# Neural-network predictions for materials that may not exist

At the ML-r2SCAN with HSE06's shift level, amorphous hafnium titanium lanthanum oxide (Ti/(Hf+Ti+La) = 0.16, La/(Hf+Ti+La) = 0.15) (remark: a learned potential made the glass; this method failed a lab check) shows a predicted optical band gap (Tauc) of 4.4 eV.
At the ML-r2SCAN with HSE06's shift level, amorphous Si56B28La16 oxide (remark: a learned potential made the glass; this method failed a lab check) shows a predicted optical band gap (Tauc) of 6.7 eV.
According to ML-r2SCAN with HSE06's shift, amorphous silicon lead lanthanum oxide (Pb/(Si+Pb+La) = 0.23, La/(Si+Pb+La) = 0.19) (remark: a learned potential made the glass; this method failed a lab check) has a predicted optical band gap (Tauc) of 4.6 eV.
At the ML-r2SCAN with HSE06's shift level, amorphous hafnium aluminum lanthanum oxide (Al/(Hf+Al+La) = 0.17, La/(Hf+Al+La) = 0.12) (remark: a learned potential made the glass; this method failed a lab check) shows a predicted optical band gap (Tauc) of 5.6 eV.
According to ML-r2SCAN with HSE06's shift, amorphous Si65Mg21P14 oxide (remark: a learned potential made the glass; this method failed a lab check) has a predicted optical band gap (Tauc) of 6.9 eV.
At the ML-r2SCAN with HSE06's shift level, amorphous Ta70Si25Ga5 oxide (remark: a learned potential made the glass; this method failed a lab check) shows a predicted optical band gap (Tauc) of 4.9 eV.
At the ML-r2SCAN with HSE06's shift level, amorphous Ni70Te30 oxide (remark: a learned potential made the glass; this method failed a lab check) shows a predicted optical band gap (Tauc) of 3.7 eV.
According to ML-r2SCAN with HSE06's shift, a-HfON (40.5 at.% Hf, 16.7 at.% O and 42.9 at.% N) (remark: a learned potential made the glass; this method failed a lab check) has a predicted optical band gap (Tauc) of 2.9 eV.
At the ML-r2SCAN with HSE06's shift level, amorphous scandium titanium yttrium oxide (Ti/(Sc+Ti+Y) = 0.37, Y/(Sc+Ti+Y) = 0.18) (remark: a learned potential made the glass; this method failed a lab check) shows a predicted optical band gap (Tauc) of 4.4 eV.
According to ML-r2SCAN with HSE06's shift, a-Hf-Te-Se (26 at.% Te and 15 at.% Se, balance Hf) (remark: a learned potential made the glass; this method failed a lab check) has a predicted optical band gap (Tauc) of 2.4 eV.
According to ML-r2SCAN with HSE06's shift, amorphous hafnium zirconium zinc oxide (Zr/(Hf+Zr+Zn) = 0.44, Zn/(Hf+Zr+Zn) = 0.1) (remark: a learned potential made the glass; this method failed a lab check) has a predicted optical band gap (Tauc) of 5.2 eV.
At the ML-r2SCAN with HSE06's shift level, a-Ge-Te-Cu (34 at.% Te and 26 at.% Cu, balance Ge) (remark: a learned potential made the glass; this method failed a lab check) shows a predicted optical band gap (Tauc) of 0.6 eV.